Calculated results with some random noise added

With approximate r²SCAN, we obtain for H migration by the interstitial mechanism in GeO2 (space group P42/mnm) (rutile, charge +1) a migration barrier (along [0 0 1]) of 0.27 eV.
Calculations on the V_O–F_O center in monoclinic HfO2 with approximate HSE yield a binding energy (positive if they attract) (F_O(+1) + v_O(-1) → F_O–v_O(0)) of 0.33 eV.
With approximate HSE, we obtain for the V_La–Hf_La center in hexagonal La2O3 (space group P-3m1) a transition level above valence band (-2/-3) of 5.07 eV.
Calculations on diffusion of interstitial F in zincblende CdTe (charge state -1) with approximate HSE yield a migration barrier (in all three dimensions) of 0.55 eV.
Calculations on S on O's site next to S on O's site in wurtzite ZnO (space group P63mc) with approximate HSE yield a binding energy (positive if they attract) (between neutral defects) of -0.29 eV.
Calculations on the V_O–Hf_Al center in θ-Al2O3 (space group C2/m) with approximate HSE (remark: at or just beyond a band edge in HSE06) yield a transition level above valence band (-1/-3) of 6.98 eV.
Calculations on the N_O–Al_Zr center in ordered Hf0.5Zr0.5O2 (space group Pc) (chemically ordered alloy) with approximate HSE yield a transition level above valence band (+3/+1) of 1.99 eV.
Calculations on the Li_i–N_O center in monoclinic Ga2O3 with approximate HSE yield a binding energy (positive if they attract) (N_O(-1) + Li_i(+1) → N_O–Li_i(0)) of 0.35 eV.
Calculations on P on In's site next to P on In's site in zinc-blende InP (space group F-43m) with approximate HSE yield a binding energy (positive if they attract) (P_In(0) + P_In(0) → P_In–P_In(0)) of 0.81 eV.
With approximate HSE, we obtain for the F_i–Sn_In center in indium gallium zinc oxide (InGaZnO4) (space group P2/m) (chemically ordered alloy) (remark: Sn_In–F_i(0) is lower with its parts further apart; Sn_In–F_i can rearrange into a lower defect; F_i can rearrange into a lower defect) a binding energy (positive if they attract) (between neutral defects) of 2.42 eV.
Calculations on the Se_Si–Al_Si center in diamond cubic Si with approximate HSE yield a transition level above valence band (+1/0) of 1.25 eV.
Calculations on the C_As–As_B center in c-BAs with approximate HSE (remark: As_B–C_As(+1) can rearrange into a lower defect; As_B–C_As can rearrange into a lower defect) yield a binding energy (positive if they attract) (Fermi level at mid-gap) of 1.86 eV.
Calculations on the S_N–Mg_B center in BN (space group F-43m) with approximate HSE yield a binding energy (positive if they attract) (Mg_B(0) + S_N(+1) → Mg_B–S_N(+1)) of -0.16 eV.
With approximate HSE, we obtain for diffusion of the Mg_In-V_In complex in bixbyite In2O3 (charge state -4) (remark: The guest and the vacancy have formal charges of one sign, so they may repel, and be kept together only by the definition) a migration barrier (in all three dimensions) of 1.69 eV.
With approximate HSE, we obtain for the Si_C–Sc_Si center in 4H-SiC (remark: Sc_Si–Si_C(+4) may not be converged) a transition level above valence band (+4/+3) of 0.49 eV.
Calculations on the V_N–As_N center in wurtzite GaN with approximate HSE yield a binding energy (positive if they attract) (between neutral defects) of 0.55 eV.